## C<sub>12</sub>H<sub>34</sub>B<sub>12</sub>N<sub>4</sub> (space group P-1)
ML-r2SCAN+rVV10 results
effective hole mass: 13 m₀

## Ag8 Sn1 Te6 (space group Pmn2<sub>1</sub>)
ML-r²SCAN results
effective hole mass: 0.7 m₀

## Ag2 B1 F12 Ta1 (space group R-3)
ML-r2SCAN+rVV10 results
effective hole mass: 3 m₀

## Cd1 Mg1 S4 Zn2 (space group Pc)
ML-r²SCAN results
effective hole mass: 1.2 m₀

## SrBi2S4 (space group R-3m)
ML-r2SCAN+rVV10 results
effective hole mass: 1.0 m₀

## RhSnF4 (space group C2/c)
ML-r2SCAN+U results
effective hole mass: 2.6 m₀

## Mn2PbO4 (space group Imma)
ML-r2SCAN+U results
effective hole mass: 1.8 m₀

## RbHC<sub>4</sub>O<sub>4</sub>Cl<sub>2</sub> (space group P1)
ML-r²SCAN results
effective hole mass: 6 m₀

## O3 V1 Y1 (space group R-3c)
ML-r2SCAN+U results
effective hole mass: 5 m₀

## C<sub>6</sub>H<sub>9</sub>CsO<sub>8</sub> (space group P2<sub>1</sub>)
ML-r2SCAN+rVV10 results
effective hole mass: 12 m₀

## Bi1 K3 Se3 (space group P2<sub>1</sub>/c)
ML-r2SCAN+rVV10 results
effective hole mass: 6 m₀

## C7 Fe2 O7 S2 (space group Pnma)
ML-r²SCAN results
effective hole mass: 20 m₀